Calculated results with some random noise added

C on the O site in ferroelectric orthorhombic HfO2 was studied in approximate HSE06 (remark: the host may rearrange around C_O(+6); C_O(+6) may not be converged; the host may rearrange around C_O(+4)), where its transition level below conduction band (+6/+4) equals 3.26 eV. The Y_Al-O_i pair in α-Al2O3 was studied in approximate HSE06, where its pair binding energy (Y_Al(0) + O_i(+1) → Y_Al–O_i(+1)) equals 0.63 eV. Within approximate HSE06, Mg on Si's site next to Ti on Si's site in 4H-SiC is found to have a reaction energy gain for Mg_Si(-1) + Ti_Si(0) → Mg_Si–Ti_Si(-1) of 0.44 eV.